platinum mercury selenide Pt3Hg2Se2 (R-3m), (10-10)-oriented surface
functional: ML-r²SCAN+rVV10
work function: 4.93 eV

Ti4RuIr2 (R-3m)
functional: ML-r²SCAN
shear modulus: 98 GPa